{"compound": "SrCaZr2O6", "space_group": "Imm2, orthorhombic", "method": "ML-DFT-r2SCAN", "high-frequency dielectric constant ε_∞": 4.21}
{"compound": "ZnCO3", "space_group": "R-3c", "method": "ML-DFT-HSE06", "high-frequency dielectric constant ε_∞": 3.10}
{"compound": "GeRe2O6", "space_group": "P4_2/mnm, tetragonal", "method": "ML-DFT-HSE06", "high-frequency dielectric constant ε_∞": 6.34}
{"compound": "NaLaS2", "space_group": "C2/m, monoclinic", "method": "ML-DFT-r2SCAN", "electronic contribution to the dielectric constant from r2SCAN": 4.81}